Learned estimates of DFT results for real and hypothetical materials:

We ran ML-r2SCAN+U on Ba2LaCu2FeO7 [Ima2] and found that its electron mass parallel to the c-axis is 1.24 m_e.
We ran ML-r2SCAN+U on ScGaNi2Bi2O8 [Pmn2_1] and found that its electron mass parallel to the c-axis is 0.70 m_e.
We ran ML-r²SCAN on Ca2(OH)2FCl [P3m1] and found that its electron mass parallel to the c-axis is 0.51 m_e.
We ran ML-r²SCAN on K3Y(CO3)3 [Ama2] and found that its electron mass parallel to the c-axis is 0.83 m_e.
When BaB2NiO5 [Immm] is calculated with ML-r2SCAN+U, the electron mass parallel to the c-axis is 10.4 m_e.
When Bi3Ge5ON9 [Pbcm] is calculated with ML-r²SCAN, the electron mass parallel to the c-axis is 0.39 m_e.
We ran ML-r²SCAN on magnesium selenate [I4_1/a] and found that its electron mass parallel to the c-axis is 0.54 m_e.
We ran ML-r²SCAN on the rubidium sodium holmium fluoride Rb2NaHoF6 [I4/m] and found that its electron mass parallel to the c-axis is 0.50 m_e.
We ran ML-r2SCAN+rVV10 on AgBiCu2Cl6 [R-3] and found that its electron mass parallel to the c-axis is 1.74 m_e.
We ran ML-r2SCAN+U on HTiO(PO4) [C2/c] and found that its electron mass parallel to the c-axis is 2.35 m_e.
We ran ML-r2SCAN+rVV10 on Li3CuO2F2 [C2/m] and found that its electron mass parallel to the c-axis is 2.24 m_e.
When Be2SiO3Br2 [I4/m] is calculated with ML-r²SCAN, the electron mass parallel to the c-axis is 0.46 m_e.